Machine-learning estimates, not calculations

According to ML-estimated r2SCAN+rVV10, BaTe(100) on a NaAlF4(010) substrate has a work of separation W_sep of 0.29 J/m^2.
At the ML-estimated r2SCAN+rVV10 level, I-4 Zr3Te(110) on P-6m2 ZrTe(10-10) shows a work of separation W_sep of 2.19 J/m^2.